{"formula": "amorphous Bi75Sn6Te19 (at.%)", "xc": "ML-r2SCAN+rVV10", "remark": "a learned potential made the glass", "density [g/cc]": 7.30}
{"formula": "amorphous (ZrO2)0.795(Al2O3)0.127(Ta2O5)0.078", "xc": "ML-r2SCAN+rVV10", "remark": "a learned potential made the glass", "density [g/cc]": 5.56}
{"formula": "amorphous (HfO2)0.65(SnO2)0.35", "xc": "ML-r2SCAN+rVV10", "remark": "a learned potential made the glass", "density [g/cc]": 8.42}
{"formula": "amorphous Sn73Zn19Si8 oxide", "xc": "ML-r2SCAN+rVV10", "remark": "a learned potential made the glass", "density [g/cc]": 6.12}
{"formula": "amorphous Co81Ta14B5", "xc": "ML-r²SCAN", "remark": "a learned potential made the glass", "density [g/cc]": 10.59}
{"formula": "amorphous Al0.72Si0.2B0.08O1.286N0.209", "xc": "ML-r2SCAN+rVV10", "remark": "a learned potential made the glass", "density [g/cc]": 2.93}
{"formula": "amorphous Sb16Ge17In3Se64", "xc": "ML-r2SCAN+rVV10", "remark": "a learned potential made the glass", "density [g/cc]": 4.65}
{"formula": "amorphous Si0.57Ca0.28B0.15O0.789N0.571", "xc": "ML-r2SCAN+rVV10", "remark": "a learned potential made the glass", "density [g/cc]": 2.71}
{"formula": "amorphous Mg57La43 oxide", "xc": "ML-r2SCAN+rVV10", "remark": "a learned potential made the glass", "density [g/cc]": 4.87}
{"formula": "amorphous B91Ca5Lu4 oxide", "xc": "ML-r2SCAN+rVV10", "remark": "a learned potential made the glass", "density [g/cc]": 2.33}
{"formula": "amorphous Nb58Mo42 (at.%)", "xc": "ML-r²SCAN", "remark": "a learned potential made the glass", "density [g/cc]": 8.92}
{"formula": "amorphous Y0.69Ba0.18Al0.13O0.647N0.509", "xc": "ML-r2SCAN+rVV10", "remark": "a learned potential made the glass", "density [g/cc]": 4.94}
{"formula": "amorphous Si72Ca22Al6 oxide", "xc": "ML-r2SCAN+rVV10", "remark": "a learned potential made the glass", "density [g/cc]": 2.51}
{"formula": "amorphous (SiO2)0.63(B2O3)0.26(Ta2O5)0.11", "xc": "ML-r2SCAN+rVV10", "remark": "a learned potential made the glass", "density [g/cc]": 3.06}
{"formula": "amorphous Al0.54P0.32B0.14O1.487N0.222", "xc": "ML-r2SCAN+rVV10", "remark": "a learned potential made the glass", "density [g/cc]": 2.75}
{"formula": "amorphous Si79Y21 oxide", "xc": "ML-r2SCAN+rVV10", "remark": "a learned potential made the glass", "density [g/cc]": 2.88}
{"formula": "amorphous Ge32B23Te45 (at.%)", "xc": "ML-r2SCAN+rVV10", "remark": "a learned potential made the glass", "density [g/cc]": 5.05}
{"formula": "amorphous Zr63Ta25Nb12 oxide", "xc": "ML-r2SCAN+rVV10", "remark": "a learned potential made the glass", "density [g/cc]": 6.10}
{"formula": "amorphous Ti22Co14Si22P42 (at.%)", "xc": "ML-r²SCAN", "remark": "a learned potential made the glass", "density [g/cc]": 4.42}
{"formula": "amorphous Al0.91B0.09O1.369N0.087", "xc": "ML-r2SCAN+rVV10", "remark": "a learned potential made the glass", "density [g/cc]": 3.08}
{"formula": "amorphous Al51Ta27Sr22 oxide", "xc": "ML-r2SCAN+rVV10", "remark": "a learned potential made the glass", "density [g/cc]": 5.08}
{"formula": "amorphous W63La37 (at.%)", "xc": "ML-r²SCAN", "remark": "a learned potential made the glass", "density [g/cc]": 11.61}
{"formula": "amorphous Ga42Ta37Ge6Si15 (at.%)", "xc": "ML-r2SCAN+rVV10", "remark": "a learned potential made the glass", "density [g/cc]": 10.47}
{"formula": "amorphous Ge4Sb30Te57S9 (at.%)", "xc": "ML-r2SCAN+rVV10", "remark": "a learned potential made the glass", "density [g/cc]": 5.60}
{"formula": "amorphous Hf0.75Zr0.25O0.979N0.68", "xc": "ML-r2SCAN+rVV10", "remark": "a learned potential made the glass", "density [g/cc]": 8.90}
{"formula": "amorphous (Al2O3)0.389(ZnO)0.431(HfO2)0.181", "xc": "ML-r2SCAN+rVV10", "remark": "a learned potential made the glass", "density [g/cc]": 4.89}
{"formula": "amorphous Ge14Sb31Te55 (at.%)", "xc": "ML-r2SCAN+rVV10", "remark": "a learned potential made the glass", "density [g/cc]": 5.76}
{"formula": "amorphous Ge49Te21Se12S18 (at.%)", "xc": "ML-r2SCAN+rVV10", "remark": "a learned potential made the glass", "density [g/cc]": 4.74}
{"formula": "amorphous (SiO2)0.71(HfO2)0.22(ZrO2)0.07", "xc": "ML-r2SCAN+rVV10", "remark": "a learned potential made the glass", "density [g/cc]": 3.74}
{"formula": "amorphous Si0.67Al0.29B0.04O1.035N0.533", "xc": "ML-r2SCAN+rVV10", "remark": "a learned potential made the glass", "density [g/cc]": 2.73}
{"formula": "amorphous Pb22P11Te35Si32", "xc": "ML-r2SCAN+rVV10", "remark": "a learned potential made the glass", "density [g/cc]": 5.23}
{"formula": "amorphous (Al2O3)0.69(P2O5)0.31", "xc": "ML-r2SCAN+rVV10", "remark": "a learned potential made the glass", "density [g/cc]": 2.81}